* intermetallic Y5Au4Sn (P4/mmm): ML-r²SCAN interband ε2 (1.25 eV) 19.4
* V8Cu8SeS7 (I4mm): ML-r²SCAN interband ε2 (1.25 eV) 19.7
* intermetallic IrPdIn2 (P4/mmm): ML-r²SCAN interband ε2 (1.25 eV) 12.2
* intermetallic Ca2ZrTa9 (P4/mmm): ML-r²SCAN interband ε2 (1.25 eV) 31.7
* intermetallic SrIn11Sc (C2/m): ML-r²SCAN interband ε2 (1.25 eV) 56.5
* HfZr9GaRu2W (C2/m): ML-r²SCAN interband ε2 (1.25 eV) 36.8
* intermetallic Sr3Pt2Ga3 (Cmcm): ML-r²SCAN interband ε2 (1.25 eV) 20.7
* intermetallic Mg4NiPt3 (I4/mmm): ML-r²SCAN interband ε2 (1.25 eV) 23.7
* YNi2AlSi (P1): ML-r²SCAN interband ε2 (1.25 eV) 20.0
* Sr2GeAsP (P21/m): ML-r2SCAN+rVV10 interband ε2 (1.25 eV) 4.65
* intermetallic HoAuZn (P-62m): ML-r²SCAN interband ε2 (1.25 eV) 21.5
* Nb3Sb2TeSe2 (R-3m): ML-r²SCAN interband ε2 (1.25 eV) 15.5
* intermetallic Pd5Zn21 (Fmm2): ML-r²SCAN interband ε2 (1.25 eV) 33.8
* Er3Sb2Se (Immm): ML-r²SCAN interband ε2 (1.25 eV) 2.06
* PAg3Ga2 (P6/mmm): ML-r²SCAN interband ε2 (1.25 eV) 26.5
* Y2CoIrAs4 (Amm2): ML-r²SCAN interband ε2 (1.25 eV) 23.7
* intermetallic MgNb3Ga16Fe7 (I4/mmm): ML-r²SCAN interband ε2 (1.25 eV) 32.4
* neodymium tin phosphide (Nd3SnP) (Pm-3m): ML-r2SCAN+rVV10 interband ε2 (1.25 eV) 16.9
* Zn2Al2ScYGe4 (P3m1): ML-r²SCAN interband ε2 (1.25 eV) 18.6
* LaIrZn2Mn (Imm2): ML-r²SCAN interband ε2 (1.25 eV) 33.4
* ScPd6Zn (P4/mmm): ML-r²SCAN interband ε2 (1.25 eV) 20.6
* intermetallic LuZr7 (Fm-3m): ML-r²SCAN interband ε2 (1.25 eV) 28.4
* barium aluminum nickel telluride (Ba4AlNi6Te5) (I4mm): ML-r²SCAN interband ε2 (1.25 eV) 12.0
* VLi3Fe2 (P-3m1): ML-r²SCAN interband ε2 (1.25 eV) 27.0